# Predictions of a model fitted to DFT for materials that may not exist

Calculations on Ni₆Ga₃InLa (P-6m2) with ML-DFT (r2SCAN) yield a largest magnetic moment from the spin density integrated over an atomic sphere of 0.25 Bohr magnetons.
Calculations on RuCs₂F₈ (C2/m) with ML-r2SCAN shifted to the HSE06 gap yield a limiting efficiency of a 0.5-micrometre-thick solar cell based on the direct absorption spectrum of 0.7 %.
Calculations on Sb₅TeIrS₉ (P-4) with ML-r2SCAN+rVV10 yield a cell volume per atom of 24.6 Å3/atom.
Calculations on Rh₃BaSb₂ (C2/m) with ML-DFT (r2SCAN) yield an imaginary dielectric function ε2 (interband only) at 1.25 eV of 25.9.